compound & space group & method & electron density of states mass [m_e] \\
\hline
B$_3$Nb$_2$O$_{12}$Ta & I4$_1$/amd, tetragonal & ML-DFT (r2SCAN) & 6.7 \\